# Values estimated by a neural network for possibly hypothetical materials (not first-principles results)

[ML-DFT-r2SCAN] Ni2IrCu3 (space group R-3m): ρ0λ product = 9.3 ×10⁻¹⁶ Ω m²
[ML-DFT-r2SCAN] ZnNi2 intermetallic (space group Immm): ρ0λ product = 8.1 ×10⁻¹⁶ Ω m²
[ML-DFT-r2SCAN] BaMn2Zn2 intermetallic (space group Cmcm): ρ0λ product = 30.9 ×10⁻¹⁶ Ω m²
[ML-DFT-r2SCAN] LuPtZn (space group Pnma): ρ0λ product = 15.4 ×10⁻¹⁶ Ω m²
[ML-r²SCAN+rVV10] Re7SbRhW7Se32 (space group Amm2): ρ0λ product = 135 ×10⁻¹⁶ Ω m²
[ML-DFT-r2SCAN] Ir3Zn22 (space group C2/m): ρ0λ product = 19.8 ×10⁻¹⁶ Ω m²
[ML-DFT-r2SCAN] Fe20CuB14 (space group Fm-3m): ρ0λ product = 18.1 ×10⁻¹⁶ Ω m²
[ML-DFT-r2SCAN] Nb2Zn3Ga2Hg6Sb3O22 (space group I4/m): ρ0λ product = 74 ×10⁻¹⁶ Ω m²
[ML-DFT-r2SCAN] La2Cr2Ga3 intermetallic (space group C2/m): ρ0λ product = 31.6 ×10⁻¹⁶ Ω m²
[ML-DFT-r2SCAN] Ba4NiGa3 intermetallic (space group Pmm2): ρ0λ product = 32.4 ×10⁻¹⁶ Ω m²
[ML-DFT-r2SCAN] Dy2Co3Ca5 (space group Ibam): ρ0λ product = 48.5 ×10⁻¹⁶ Ω m²
[ML-DFT-r2SCAN] YSc3Al5Zn2In7 (space group R3m): ρ0λ product = 21.7 ×10⁻¹⁶ Ω m²
[ML-DFT-r2SCAN] hafnium platinum silicide (Hf3Pt2Si3) (space group Cmcm): ρ0λ product = 20.2 ×10⁻¹⁶ Ω m²
[ML-DFT-r2SCAN] GdBe5Al2 intermetallic (space group I4/mmm): ρ0λ product = 17.1 ×10⁻¹⁶ Ω m²
[ML-DFT-r2SCAN] Gd2Ir5Sn3 intermetallic (space group Ibam): ρ0λ product = 29.0 ×10⁻¹⁶ Ω m²
[ML-DFT-r2SCAN] Hf5TiMnNi2 (space group R-3m): ρ0λ product = 20.2 ×10⁻¹⁶ Ω m²